Provenance: each value below was estimated by a machine-learned model emulating the named method, and none was calculated or measured. Some random noise has been added.

Our surrogate r2SCAN+rVV10 estimate of the relaxed separation work (lower of the values for leaving the impurity on the film or on the substrate) for the Cr(110)/KCl(110) (rock salt structure) interface with B at 13.6 atoms per nm² (remark: this method failed a lab check: a work of adhesion's change between two substrates) is 0.84 J/m².
Going by surrogate r2SCAN, the relaxed work of separation (cost per unit area of detaching the film, with the impurity on the more favourable face) for the Mo(110)/bixbyite-type Y2O3(110) interface with an amount of N equivalent to 0.92 ML (remark: not checked against measurements) should be 1.30 J/m².
The surrogate r2SCAN prediction for the relaxed separation energy per unit area of Nb(110) on anti-CdI2-type Ta2C(0001) with F at 0.32 monolayer coverage trapped beneath the film (remark: not checked against measurements) is 3.16 J/m2.
With the surrogate r2SCAN+rVV10 functional, the relaxed work of separation (cost per unit area of detaching the film, with the impurity on the more favourable face) for the Pd(001)/Si3N4(0001) (β-silicon nitride structure) boundary decorated with C impurities at 2.7e14 cm⁻² (remark: this method failed its lab check) works out to 2.01 J/m².
When the TiN(001)/La-ended La2SiO5(010) (X1 oxyorthosilicate structure) stack with Ti at a dose of 3.2e14 cm^-2 between the layers (remark: not checked against measurements) is treated with surrogate r2SCAN, the interfacial work of separation (both surfaces relaxed, impurity retained by the one that binds it more strongly) is 1.8 J/m².
For TiO2-ended cubic perovskite-type SrTiO3(001) covered first with C at 8.8 atoms per nm² and then with NiAl(110) (remark: this method failed a lab check: a work of adhesion's change between two substrates), surrogate r2SCAN+rVV10 gives the work of separation as 1.1 J/m².
Next is the Ru(0001)/LiTaO3(10-10) (lithium niobate structure) stack with 1.1e15 B atoms per square centimetre between the layers (remark: not checked against measurements), where surrogate r2SCAN puts the relaxed work of adhesion at 1.34 J/m2.
The predicted work of separation (relaxed, with the impurity staying on whichever surface gives the lower energy) for the Tl(0001)/MoB2(01-12) (rhombohedral MoB2 structure) stack with Cl at 1 monolayer coverage between the layers (remark: not checked against measurements), using surrogate r2SCAN, is about 0.7 J/m2.
Turning to the Zn(0001)-on-TiO2(110) (rutile structure) interface carrying 9.1 atoms/nm² of N (remark: not checked against measurements), the surrogate r2SCAN work of separation after relaxation amounts to about 0.1 J/m².
For a film of Ni(111) on AlF3(11-20) (rhombohedral trifluoride structure) with a sheet density of 2.9e14 O atoms per cm² at the interface (remark: this method failed a lab check: a work of adhesion's change between two substrates), we find the surrogate r2SCAN+rVV10 work of separation to be about 0.8 J/m².
Surrogate r2SCAN puts the relaxed separation energy per unit area for the La(111)/TaC(110) (rock salt structure) stack with O at 1.00 monolayer coverage between the layers (remark: not checked against measurements) at about 3.2 J/m2.
For PtCoO2(11-20) (delafossite structure) coated with Tl(0001), with S at 1.38 monolayer coverage at the boundary (remark: not checked against measurements), the separation energy per unit area (after relaxation, impurity kept on the side that minimizes the energy) expected from surrogate r2SCAN is 0.7 J/m².
In the case of Mo(110) deposited over 8.2 atoms/nm² of S on SrO-ended SrTiO3(001) (cubic perovskite structure) (remark: this method failed a lab check: a work of adhesion's change between two substrates), the work of separation (relaxed, with the impurity staying on whichever surface gives the lower energy) from surrogate r2SCAN+rVV10 is 0.9 J/m2.
Going by surrogate r2SCAN+rVV10, the relaxed separation work (lower of the values for leaving the impurity on the film or on the substrate) for Ta(110) in contact with MoSi2(001) (molybdenum disilicide structure) across an interface containing S at a dose of 1.1e15 cm^-2 (remark: this method has passed no lab check, and failed one on pairs that react) should be about 1.27 J/m2.
Q: What is the surrogate r2SCAN+rVV10 relaxed work of separation (impurity left on the energetically preferred surface) for the In(101)-on-WSi2(001) (molybdenum disilicide structure) interface carrying 3.6e14 atoms/cm² of H (remark: this method has passed no lab check, and failed one on pairs that react)? A: 1.7 J/m².
Surrogate r2SCAN | the Re(0001)/X1 oxyorthosilicate-type La2SiO5(-101) junction incorporating F at a dose of 1.2e15 cm^-2 (remark: not checked against measurements) | impurity-modified work of separation | about 1.2 J/m²
Surrogate r2SCAN+rVV10 relaxed interfacial work of separation for V(110) deposited over 4.1 Cl atoms per square nanometre on La2SiO5(-101) (X1 oxyorthosilicate structure) (remark: this method failed a lab check: a work of adhesion's change between two substrates): about 0.88 J/m².
In the surrogate r2SCAN description of an overlayer of Ni(001) on Ta-ended ε-TaN-type TaN(0001) with 11.8 atoms/nm² of P at the buried interface (remark: not checked against measurements), the relaxed work of separation (cost per unit area of detaching the film, with the impurity on the more favourable face) is 3.4 J/m2.
